These calculated values have been blurred a little, so none is exact

crystal & space group & case & functional & result \\
\hline
cubic Y$_{2}$O$_{3}$ & Ia$\bar{3}$ & oxygen divacancy (Va$_{O}$–Va$_{O}$) & approximate HSE06 hybrid DFT & pairing energy (Fermi energy at the conduction band edge, > 0 is attractive) -0.03 eV \\
alpha-quartz SiO2 & P3221 & As on Si's site next to N on O's site & approximate HSE06 hybrid DFT & pairing energy (As$_{Si}^{•}$ + N$_{O}^{×}$ ⇌ (As$_{Si}$–N$_{O}$)$^{•}$, > 0 is attractive) 1.51 eV \\